ML-r²SCAN predicts that Yb2ScSi6 (Amm2) has a predicted band gap of 0.00 eV.
ML-r²SCAN gives NdDy2AsO7 (P-62m) (remark: 4f levels left out) a predicted band gap of 3.57 eV.
ML-r2SCAN+rVV10 gives Sc3Si6N11 (P4bm) a predicted band gap of 2.83 eV.
ML-r²SCAN predicts that Hf(CO3)2 (Pa-3) has a predicted band gap of 5.01 eV.
ML-r2SCAN+rVV10 predicts that ScAl2GaS6 (P42/m) has a predicted band gap of 2.22 eV.
ML-r2SCANh gives K4SrMg3Sb4O12 (P213) a predicted band gap of 4.44 eV.
ML-r2SCAN+U gives Zn11Ni9Ga2O22(OH)2 (C2/m) a predicted band gap of 1.76 eV.
ML-r²SCAN predicts that Mn3Ni4Ga (Fmmm) has a predicted band gap of 0.00 eV.